These calculated values have been blurred a little, so none is exact.

Turning to R-3m Pt3Te4(0001) on Pnma YAlO3(110) (remark: this method failed a lab check: a barrier's change between two metals on one substrate), the approximate r2SCAN+rVV10 with HSE06 band edges Schottky barrier to the conduction band amounts to 3.87 eV.
Entry for monolayer ZrNCl on Ru(10-11) (remark: this method failed a lab check: a barrier's change between two contacts, against spectra): approximate r2SCAN+rVV10 with HSE06 band edges Schottky barrier to the conduction band = about 0.10 eV.
Note that the approximate r2SCAN+rVV10 with HSE06 band edges Schottky barrier to the conduction band for the tetragonal WSi2(101)/lorándite TlAsS2(001) interface (remark: this method failed a lab check: a barrier's change between two metals on one substrate) is about 1.15 eV.
For the monoclinic ZrTe3(001)/orthorhombic KO(110) interface (remark: this method failed a lab check: a barrier's change between two metals on one substrate), approximate r2SCAN+rVV10 with HSE06 band edges gives the Schottky barrier to the conduction band as 2.89 eV.
Here the conduction-edge offset (insulator relative to the semiconductor) for amorphous Si0.7Ta0.3O2.15 on GaN (remark: a learned potential made the glass; this method failed a lab check: barrier for electrons) is given by approximate r2SCAN with hybrid band edges as 2.7 eV.
With the approximate r2SCAN+rVV10 with HSE06 band edges functional, the Schottky barrier to the conduction band for Fm-3m Cu(100) on Fm-3m MnS(100) (remark: this method failed a lab check: a barrier's change between two metals on one substrate) works out to about 1.2 eV.
The Schottky barrier to the conduction band obtained with approximate r2SCAN with HSE06 band edges for ZrNi2Ga on CdSe(0001) (remark: this method failed its lab check) is about -0.2 eV.
If approximate r2SCAN with HSE06 band edges is used for NbCrN on SiGe(001) (remark: this method failed its lab check), the resulting Schottky barrier to the conduction band is about 0.7 eV.
The approximate r2SCAN+rVV10 with HSE06 band edges data give the Schottky barrier to the conduction band for 1L-GaSe in contact with NbN(100) (remark: this method failed a lab check: a barrier's change between two contacts, against spectra) as about 0.8 eV.
For the conduction-edge offset (insulator relative to the semiconductor) of 4H-SiC covered by Al0.8Ca0.2O1.4 (remark: a learned potential made the glass; this method failed a lab check: barrier for electrons), approximate r2SCAN with hybrid band edges yields about 1.34 eV.
The table lists the approximate r2SCAN with HSE06 band edges Schottky barrier to the conduction band for the F-terminated diamond(001)/Au2Ga interface (remark: this method failed its lab check) as about 0.80 eV.
